Predictions of a model fitted to DFT for real and hypothetical materials (not first-principles results).

Ca0.8Hf0.2O1.2 in contact with GaN by ML-r2SCAN with hybrid band edges (remark: a learned potential made the glass; this method failed a lab check) => conduction band offset (Ca0.8Hf0.2O1.2 relative to GaN) 1.3 eV
Nb0.6Hf0.4O2.3 in contact with AlGaAs2 by ML-r2SCAN with hybrid band edges (remark: a learned potential made the glass; this method failed a lab check) => conduction band offset (Nb0.6Hf0.4O2.3 relative to AlGaAs2) 0.1 eV
Mg0.7Ga0.3O1.15 in contact with 4H-SiC by ML-r2SCAN with hybrid band edges (remark: a learned potential made the glass; this method failed a lab check) => conduction band offset (Mg0.7Ga0.3O1.15 relative to 4H-SiC) -0.5 eV
amorphous Lu0.9Hf0.1O1.55 on GaN by ML-r2SCAN with hybrid band edges (remark: a learned potential made the glass; this method failed a lab check) => conduction band offset (Lu0.9Hf0.1O1.55 relative to GaN) 1.4 eV
Ga0.8Sm0.2O1.29N0.14 in contact with GaN by ML-r2SCAN with hybrid band edges (remark: a learned potential made the glass; this method failed a lab check; 4f levels left out) => conduction band offset (Ga0.8Sm0.2O1.29N0.14 relative to GaN) 0.6 eV
amorphous Zr0.7Hf0.3O2 on 4H-SiC by ML-r2SCAN with hybrid band edges (remark: a learned potential made the glass; this method failed a lab check) => conduction band offset (Zr0.7Hf0.3O2 relative to 4H-SiC) 0.4 eV
Ga0.6Si0.4O1.7 in contact with GaN by ML-r2SCAN with hybrid band edges (remark: a learned potential made the glass; this method failed a lab check) => conduction band offset (Ga0.6Si0.4O1.7 relative to GaN) 1.7 eV
LaO1.71Ba0.19 in contact with GaAs by ML-r2SCAN with hybrid band edges (remark: a learned potential made the glass; this method failed a lab check) => conduction band offset (La1O1.71Ba0.19 relative to GaAs) 1.8 eV